Estimated by a model fitted to DFT

compound  case  method  energy barrier for diffusion (excluding formation) [eV]
bixbyite Sc2O3  F(i), q = +1  ML-estimated HSE06  2.61